Machine-learning estimates for materials that may not exist (not simulated directly).

Sr3B2S6 in Pmmn, No. 59
functional: ML-r2SCAN+rVV10 shifted to the HSE06 gap
refractive index in the long-wavelength limit: 2.12

Y2Tm20ScBiS44 in Ibca, No. 73
functional: ML-DFT-r2SCAN
F_vib including zero-point energy at 100 K: 32.2 meV per atom